Machine-learning estimates, not calculations

At the estimated r²SCAN+rVV10 level, a film of hexagonal Hf(10-11) on orthorhombic InPO4(112) (remark: this method failed a lab check: work of separation) shows an ideal work of separation (W_sep) of 2.96 J m⁻².
According to estimated r²SCAN+rVV10, Ir(111) on W-ended W2B(001) (CuAl2 structure) (remark: this method has passed no lab check, and failed one on pairs that react) has a separation work of 6.28 J m⁻².
At the estimated r²SCAN+rVV10 level, Pnma Ni2Si(101) on Fm-3m Al(110) shows an ideal work of separation (W_sep) of 3.11 J m⁻².
At the estimated r²SCAN+rVV10 level, P63/mcm Nb5N6(0001) on P63/mmc Ru(10-10) shows an ideal work of separation (W_sep) of 2.9 J m⁻².